Estimated by a model fitted to DFT

{"compound": "cubic ZrC(100) on tetragonal SnO₂(100)", "method": "surrogate r²SCAN+rVV10", "remark": "this method failed a lab check: work of separation", "work of separation [J/m²]": 1.5}
{"compound": "Fm-3m LaBi(100) on Pmn21 WTe2(001)", "method": "surrogate r²SCAN+rVV10", "work of separation [J/m²]": 0.5}